Neural-network predictions for possibly hypothetical materials (not first-principles results)

amorphous Si80La20 oxynitride with 9% N | ML-HSE06 (remark: a learned potential made the glass) | estimated gap with tail states: 4.99 eV
amorphous Si0.71Sr0.21Ti0.08O1.79 | ML-HSE06 (remark: a learned potential made the glass) | estimated gap with tail states: 4.69 eV
amorphous aluminum lanthanum oxynitride (La/(Al+La) = 0.07, N/(N+O) = 0.32) | ML-r2SCAN (remark: a learned potential made the glass) | estimated gap with tail states: 2.97 eV
amorphous La0.43Si0.43Al0.09Ta0.05O1.77 | ML-HSE06 (remark: a learned potential made the glass) | estimated gap with tail states: 5.64 eV
amorphous Ge17S18Te25Se40 | ML-HSE06 (remark: a learned potential made the glass) | estimated gap without tail states: 1.98 eV
amorphous Sb22Ge16S62 | ML-HSE06 (remark: a learned potential made the glass) | estimated gap without tail states: 2.74 eV
amorphous Si0.85Sc0.15O1.93 | ML-HSE06 (remark: a learned potential made the glass) | estimated gap with tail states: 5.90 eV
amorphous Se44Y38Al18 oxynitride with 25% N | ML-HSE06 (remark: a learned potential made the glass) | estimated gap with tail states: 3.70 eV
amorphous S0.59Te0.25Ge0.08Ga0.08 | ML-r2SCAN+D3 (remark: a learned potential made the glass) | estimated gap without tail states: 1.27 eV
amorphous aluminum silicon oxynitride (Si/(Al+Si) = 0.44, N/(N+O) = 0.09) | ML-HSE06 (remark: a learned potential made the glass) | estimated gap with tail states: 4.82 eV
melt-quenched amorphous (Al$_{2}$O$_{3}$)$_{0.48}$(La$_{2}$O$_{3}$)$_{0.41}$(Ta$_{2}$O$_{5}$)$_{0.11}$ | ML-HSE06 (remark: a learned potential made the glass) | estimated gap with tail states: 5.28 eV
amorphous As-Te (40 at.% Te, balance As) | ML-r2SCAN+D3 (remark: a learned potential made the glass) | estimated gap without tail states: 1.06 eV